Machine-learning estimates, not calculations

α-quartz GeO2, P hopping between interstitial positions, 3+ charge state by surrogate HSE06 hybrid DFT -> migration barrier 1.55 eV
4H-SiC (space group P63mc), Mg–Al defect pair (Mg_C–Al_Si) by ML-predicted HSE06 hybrid DFT -> binding energy E_b (Fermi energy at the valence band edge, energy cost of separating the pair) 1.69 eV
θ-Al2O3, Re hopping between interstitial positions, 2+ charge state by ML-HSE06 hybrid DFT -> migration barrier 1.24 eV
zircon-type ZrSiO4, Ta hopping between interstitial positions, 1+ charge state by ML-estimated r2SCAN meta-GGA -> migration barrier 0.66 eV
orthorhombic YF3, Sn hopping between interstitial positions, 2+ charge state by estimated HSE06 hybrid DFT -> migration barrier 1.35 eV
monoclinic ZrO2, Sc–Re defect pair (Sc_Zr–Re_Zr) by surrogate HSE06 hybrid DFT (remark: shallow levels aren't counted) -> (0/+) donor level above the valence band 2.98 eV
InGaZnO4 (space group P2/m), La on Zn's site next to interstitial Na, an ordered alloy by surrogate HSE06 hybrid DFT -> binding energy E_b (La_Zn^+ + Na_i^+ → (La_Zn-Na_i)^2+, energy cost of separating the pair) -0.21 eV
β-Ga2O3, Cr–Sn defect pair (Cr_i–Sn_Ga) by ML-predicted HSE06 hybrid DFT (remark: shallow levels aren't counted) -> (2+/3+) triple donor level above the valence band 2.38 eV